Estimates, from a fitted model

Columns: ML-estimated energy gap [electronvolts]; ML-estimated bulk modulus B [GPa]; ML-estimated formation enthalpy [eV/atom]; ML-estimated Debye temperature [K]
Sr$_3$V$_2$(SO$_4$)$_4$: 2.7 54 -2.32 378
YbBiP$_2$O$_8$: 3.5 91 -2.70 394
Sr$_2$YVO$_6$: 2.8 115 -3.27 455
InGaI$_4$: 2.6 12.7 -0.59 111
CsK$_{2.98}$Rb$_{0.02}$Te$_2$: 2.9 13.0 -1.23 131
BaAlInO$_4$: 4.0 94 -2.81 361
In$_4$GeSe$_7$ (Pc, monoclinic): 1.8 30.2 -0.56 183
Cu$_2$Ga$_{0.01}$Ge$_{0.99}$Te$_3$: 0.46 50 -0.15 214